# A fitted model's guesses for real and hypothetical materials

formula, symmetry, system, theory, remark, result
K0.5Ag0.5NbO3/PbSnO3 heterojunction on a (001) KTaO3 substrate, -, -, an ML model of a dielectric-dependent hybrid + spin-orbit coupling, this method failed a lab check, electron barrier from the first layer into the second 0.6 eV
In2Se2S, R-3m, "S and Se on each other's sites, charge: 0", ML-r2SCAN+rVV10, -, energy to exchange two nearby atoms 0.0 eV
Pd2B deposited on CdS(0001), -, -, ML-DFT-r2SCAN, -, interface energy 0.7 J/m²
TiNi deposited on AlGaAs2(110), -, -, ML-r2SCAN with HSE06 band edges, this method failed a lab check, electron barrier 0.7 eV
HfS2 monolayer contacted by AuIn2(111), -, -, ML-r2SCAN+rVV10 with HSE06 band edges, this method failed a lab check, electron barrier 0.3 eV
Mg3MnO4, C2/m, -, ML-r2SCAN+U, -, estimated band gap 3.1 eV
C15H15F3N4Te2, "P-1, triclinic", -, ML-r2SCAN+rVV10, -, formation energy -0.2 eV/atom
Hf5Ge3 deposited on β-Ga2O3(001), -, -, ML-DFT-r2SCAN, -, interface energy -2.3 J/m²
LaInO3, "Pnma, orthorhombic", "C atom occupying an O lattice site, in the growth regime where the defect forms most readily", ML-r2SCAN with HSE06 band edges, further charges may be stable, formation energy with Fermi level in mid gap 4.4 eV
GeSi8C9, "P31m, trigonal", -, ML-r2SCAN+rVV10, -, estimated band gap 2.3 eV
LiSeFeF6, "P321, trigonal", "Li vacancy migration, ion charge: 1, path: the easiest", ML-HSE06 on a learned potential's paths, -, migration barrier 0.5 eV
As0.4Se0.6 glass, -, -, ML-DFT-HSE06, a learned potential made the glass, estimated gap without tail states 2.2 eV
Sc3ZrSn (011) surface, "Pnma, orthorhombic", -, ML-DFT-r2SCAN, -, surface energy 1.3 J/m2
KTlSr2Cl6, R3, "Ca on Sr's site, in the growth that favours it most", ML-r2SCAN+rVV10 with HSE06 band edges, further charges may be stable, formation energy with Fermi level in mid gap 0.2 eV
Y3GeSe2 (114) surface, "Immm, orthorhombic", -, ML-DFT-r2SCAN, -, surface energy 0.7 J/m2
Al2Se2S3, "Cc, monoclinic", -, ML-r2SCAN and PBEsol+U, -, static dielectric constant 9
Mn2Fe8Si7W2N, P63/mmc, "neutral N vacancy, N-rich", ML-DFT-r2SCAN, -, formation energy 1.2 eV
Mg3(PO4)2, "P21/c, monoclinic", -, ML-DFT-r2SCAN, -, electronic permittivity 2.5
rocksalt AlN, -, Hg atom occupying an Al lattice site, "an ML model of the study of a defect (r2SCAN, against HSE06's band edges, with one trapped carrier's self-interaction removed)", further charges may be stable, "defect's formation energy in mid-gap, under the growth that favours it 5.9 eV"
AlIn3Ir3Pt2Rh3, Cm, -, ML-DFT-r2SCAN, -, shear modulus 80 GPa
Ca2AlMoO6, P21/c, -, ML-r2SCAN+U, -, bulk modulus 186 GPa
RaCa3BiSb2, "Cmcm, orthorhombic", -, ML-r2SCAN+rVV10, -, shear modulus 17 GPa
La2RuRh3S4, "P-4m2, tetragonal", -, ML-DFT-r2SCAN, -, bulk modulus 138 GPa
P42/mnm MgTa2O6(100) on Fm-3m NaBr(100), -, -, ML-r2SCAN+rVV10 with HSE06 band edges, -, valence offset (film less substrate) -1.0 eV